Learned estimates of DFT results for known or invented materials (not first-principles results)

Within ML-r²SCAN, Zn2Ga3 (P4332, No. 212) is found to have a formation energy of 0.1 eV/atom.
Au4In (Fdd2) was studied in ML-r²SCAN, where its predicted band gap equals 0.0 eV.
Within ML-HSE06, Mg2Sr2P2Se (I4/mmm, No. 139) is found to have a predicted band gap of 1.5 eV.
Within ML-r2SCAN+rVV10, amorphous tin gallium zinc oxide (Sn0.73Ga0.18Zn0.09O1.82) (remark: a learned potential made the glass) is found to have a Young's modulus of 128 GPa.
the LaScO3/AgNbO3 heterojunction, coherently strained to (001)-oriented PbTiO3 was studied in an ML model of a dielectric-dependent hybrid+SOC (remark: this method failed a lab check), where its hole barrier from the first layer into the second equals -0.8 eV.
Within ML-r²SCAN, SnNb3O6 (P63) is found to have a formation energy of -2.4 eV/atom.
Ca2Mg6Sn3 (P-62m, No. 189) was studied in ML-r²SCAN, where its bulk modulus equals 40 GPa.
Within ML-r2SCAN+rVV10 with HSE06 band edges, a Mg(0001)/CuBr(110) Schottky contact (remark: this method failed a lab check) is found to have an electron barrier of 0.9 eV.
Within ML-r²SCAN, Ca3Te2Se (F-43m, No. 216) is found to have an electronic permittivity by r2SCAN of 3.7.
Cr incorporated on the W sublattice (Cr_W) in Ba3W2O9 (R-3c, No. 167) was studied in ML-HSE06 (remark: further charges may be stable), where its transition level above valence band (+1/0) equals 1.0 eV.
Within ML-r²SCAN, Zr3Os2Ta2 (C2/m, No. 12) is found to have a formation energy of -0.3 eV/atom.
Within ML-r²SCAN, La2NiSnO6 (Pbam) is found to have a bulk modulus of 157 GPa.